Rough figures, taken from calculations and perturbed at random

approximate HSE06 run on monoclinic HfO2, carbon on the oxygen site next to an extra, interstitial fluorine atom (remark: the host may rearrange around C_O–F_i(-1); C_O–F_i can rearrange into a lower defect; F_i can rearrange into a lower defect) finished: binding energy (attraction positive) for C_O(0) + F_i(-1) → C_O–F_i(-1) = 1.66 eV
approximate HSE06 run on wurtzite GaN, 1NN complex of the H_i defect with the Al-on-Ga substitution finished: binding energy for all-neutral constituents = 0.19 eV
approximate HSE06 run on α-Al2O3, carbon at an oxygen site paired with magnesium substituting for aluminum finished: binding energy with pair and constituents neutral = 2.53 eV
approximate HSE run on 4H-silicon carbide, substitutional vanadium impurity at the Si site next to a substitutional P impurity at the Si site finished: E_b (neutral defects, energy released on pairing) = 1.24 eV
approximate HSE06 run on monoclinic ZrO2 [P21/c], 1NN complex of F substituting for O with substitutional Nb on the Zr site finished: binding energy (positive if they attract) (Fermi level at the host's own trapped hole's level) = -0.57 eV